## Pt(001) on Y-ended YB2(11−21) (aluminium diboride structure)
ML-r2SCAN+rVV10 results
remark: this method failed a lab check
work of separation: 4.35 J m-2